Estimates for ideal, clean interfaces

[ML-r2SCAN+rVV10] cubic MgAu(110) with a rhombohedral Y2C(0001) overlayer: work of separation = 2.24 J/m²
[ML-r2SCAN+rVV10] hexagonal Co(0001) with a cubic Mo3Ge(110) overlayer: work of separation = 4.22 J/m²
[ML-r2SCAN+rVV10] rhombohedral NaNO3(0001) with a chalcopyrite-type CuPN2(100) overlayer: work of separation = 0.51 J/m²
[ML-r2SCAN+rVV10] cubic PbF2(111) with a cubic C(110) overlayer: work of separation = 0.73 J/m²
[ML-r2SCAN+rVV10] monoclinic MgV2O6(001) with an orthorhombic Na2PtO2(011) overlayer: work of separation = 0.87 J/m²
[ML-r2SCAN+rVV10] tetragonal Sm2O2Te(103) with a hexagonal PdTe(10-10) overlayer (remark: this method failed a lab check: work of separation): work of separation = 0.57 J/m²
[ML-r2SCAN+rVV10] Au(001) on PbF2(110) (fluorite structure) (remark: this method failed a lab check: a work of adhesion's change between two substrates): work of separation = 0.57 J/m²
[ML-r2SCAN+rVV10] cubic ZrB12(100) with a monoclinic Pd7Se2(10-1) overlayer: work of separation = 3.5 J/m²
[ML-r2SCAN+rVV10] trigonal GaAsO4(0001) with a cubic YZn(111) overlayer (remark: this method failed a lab check: work of separation): work of separation = 3.84 J/m²
[ML-r2SCAN+rVV10] cubic RuSi(110) with a cubic Na2S(110) overlayer: work of separation = 1.21 J/m²
[ML-r2SCAN+rVV10] I4/mmm ZrAl3(001) on Pnma SrNbO3(010): work of separation = 2.44 J/m²
[ML-r2SCAN+rVV10] P63/mmc Sc2O2S(0001) on P-3c1 Mg4Ta2O9(0001): work of separation = 0.7 J/m²
[ML-r2SCAN+rVV10] stannite-type Ag2ZnSnS4(001) with a cubic LaAlO3(100) overlayer: work of separation = 0.94 J/m²
[ML-r2SCAN+rVV10] orthorhombic Ba2ZnSb2(010) with a B1 CdO(100) overlayer: work of separation = 0.86 J/m²
[ML-r2SCAN+rVV10] tetragonal BaWO4(001) with a TiSi2(010) [Cmcm] overlayer (remark: this method failed a lab check: work of separation): work of separation = 1.38 J/m²
[ML-r2SCAN+rVV10] orthorhombic KO(111) with a face-centered cubic Rh(110) overlayer (remark: this method failed a lab check: work of separation): work of separation = 0.63 J/m²
[ML-r2SCAN+rVV10] P63/mcm Y5Ge3(10-10) on F-43m HoNiSb(110) (remark: this method failed a lab check: work of separation): work of separation = 2.26 J/m²
[ML-r2SCAN+rVV10] I4/mmm Gd2BiO2(101) on Cmcm ScSi(010): work of separation = 1.63 J/m²
[ML-r2SCAN+rVV10] rhombohedral NaInS2(10-14) with a cubic ZnTe(100) overlayer: work of separation = 0.4 J/m²
[ML-r2SCAN+rVV10] cubic PbS(100) with a rhombohedral Tl2O(0001) overlayer: work of separation = 0.44 J/m²
[ML-r2SCAN+rVV10] tetragonal Ca2ZnN2(110) with a face-centered cubic Al(111) overlayer (remark: this method failed a lab check: work of separation): work of separation = 1.45 J/m²
[ML-r2SCAN+rVV10] SiO2(001) [P41212] with a trigonal ZrTe2(0001) overlayer (remark: this method failed a lab check: work of separation): work of separation = 0.39 J/m²
[ML-r2SCAN+rVV10] Fm-3m ThN(111) on P42/mnm IrO2(100): work of separation = 5.56 J/m²
[ML-r2SCAN+rVV10] P42/mnm MoO2(001) on F-43m BN(100) (remark: this method failed a lab check: work of separation): work of separation = 3.64 J/m²
[ML-r2SCAN+rVV10] Im-3m Nb(110) on I4/m Ta4N5(100): work of separation = 3.79 J/m²
[ML-r2SCAN+rVV10] cubic InSb(111)A with a face-centered cubic Th(111) overlayer (remark: this method failed a lab check: work of separation): work of separation = 1.78 J/m²
[ML-r2SCAN+rVV10] tetragonal TaO2(100) with a hexagonal AlB2(10-12) overlayer: work of separation = 0.94 J/m²
[ML-r2SCAN+rVV10] P63/mmc Os(10-10) on I-4 BAsO4(100) (remark: this method failed a lab check: work of separation): work of separation = 1.86 J/m²
[ML-r2SCAN+rVV10] hexagonal AlN(10-10) with a cubic Y2Ti2O7(100) overlayer: work of separation = 1.61 J/m²
[ML-r2SCAN+rVV10] orthorhombic SrGa2Te4(010) with an α-CaF2(111) overlayer: work of separation = 0.35 J/m²
[ML-r2SCAN+rVV10] cubic LaMg(110) with a face-centered cubic Pb(110) overlayer: work of separation = 1.66 J/m²
[ML-r2SCAN+rVV10] orthorhombic FeSe2(010) with a cubic YPt3(110) overlayer (remark: this method failed a lab check: work of separation): work of separation = 2.29 J/m²